Neural-network predictions for known or invented materials

When (Al2O3)0.316(La2O3)0.188(TiO2)0.346(SiO2)0.15 glass is calculated with ML-DFT (r2SCAN) (remark: a learned potential made the glass), the formation energy is -3.29 eV/atom.
When (Al2O3)0.325(SiO2)0.57(TiO2)0.106 glass is calculated with ML-DFT (r2SCAN) (remark: a learned potential made the glass), the formation energy is -3.02 eV/atom.
We ran ML-r2SCAN+D3 on Ta20Te22Se58 glass (at.%) (remark: a learned potential made the glass) and found that its formation energy is -0.41 eV/atom.
We ran ML-r2SCAN+D3 on As28Se72 glass (at.%) (remark: a learned potential made the glass) and found that its formation energy is 0.01 eV/atom.
We ran ML-DFT (r2SCAN) on (SiO2)0.925(Al2O3)0.075 glass (remark: a learned potential made the glass) and found that its formation energy is -2.93 eV/atom.
We ran ML-DFT (r2SCAN) on TiO2–SiO2 glass (64 mol% TiO2, 36 mol% SiO2) (remark: a learned potential made the glass) and found that its formation energy is -2.92 eV/atom.
We ran ML-DFT (r2SCAN) on (SiO2)0.663(TiO2)0.267(Y2O3)0.07 glass (remark: a learned potential made the glass) and found that its formation energy is -3.07 eV/atom.
We ran ML-r2SCAN+D3 on Se70Sb30 glass (remark: a learned potential made the glass) and found that its formation energy is -0.10 eV/atom.
We ran ML-r2SCAN+D3 on Ge44As29Se27 glass (at.%) (remark: a learned potential made the glass) and found that its formation energy is -0.01 eV/atom.
When amorphous As38Te9S53 is calculated with ML-r2SCAN+D3 (remark: a learned potential made the glass), the formation energy is -0.03 eV/atom.
We ran ML-DFT (r2SCAN) on amorphous Si52Ta31La17 oxide (remark: a learned potential made the glass) and found that its formation energy is -3.07 eV/atom.
When Sn41Sb11Te48 glass (at.%) is calculated with ML-r2SCAN+D3 (remark: a learned potential made the glass), the formation energy is -0.08 eV/atom.
We ran ML-DFT (r2SCAN) on amorphous Sc57Si43 oxide (remark: a learned potential made the glass) and found that its formation energy is -3.32 eV/atom.
We ran ML-r2SCAN+D3 on As55Te45 glass (at.%) (remark: a learned potential made the glass) and found that its formation energy is 0.12 eV/atom.
When amorphous As32Ge8Si8S43Se9 is calculated with ML-r2SCAN+D3 (remark: a learned potential made the glass), the formation energy is -0.20 eV/atom.
When (SrO)0.693(Al2O3)0.176(Ta2O5)0.131 glass is calculated with ML-DFT (r2SCAN) (remark: a learned potential made the glass), the formation energy is -3.17 eV/atom.
We ran ML-DFT (r2SCAN) on (MgO)0.544(Al2O3)0.266(TeO2)0.19 glass (remark: a learned potential made the glass) and found that its formation energy is -2.76 eV/atom.
When Si0.5Mg0.5O1.35N0.1 glass is calculated with ML-DFT (r2SCAN) (remark: a learned potential made the glass), the formation energy is -2.78 eV/atom.
When Si0.59Mg0.35Ti0.06O0.88N0.52 glass is calculated with ML-DFT (r2SCAN) (remark: a learned potential made the glass), the formation energy is -2.21 eV/atom.
We ran ML-r2SCAN+D3 on Ge10As11Se32S47 glass (at.%) (remark: a learned potential made the glass) and found that its formation energy is -0.04 eV/atom.
We ran ML-DFT (r2SCAN) on amorphous Si65Y27Al8 oxide (remark: a learned potential made the glass) and found that its formation energy is -3.16 eV/atom.
When non-crystalline Si₃₁.₈Y₃Sc₂.₆O₄₃.₈N₁₈.₈ is calculated with ML-DFT (r2SCAN) (remark: a learned potential made the glass), the formation energy is -2.38 eV/atom.
We ran ML-DFT (r2SCAN) on Y2O3–Al2O3 glass (63 mol% Y2O3, 37 mol% Al2O3) (remark: a learned potential made the glass) and found that its formation energy is -3.47 eV/atom.
When (SiO2)0.573(MgO)0.346(Y2O3)0.081 glass is calculated with ML-DFT (r2SCAN) (remark: a learned potential made the glass), the formation energy is -3.07 eV/atom.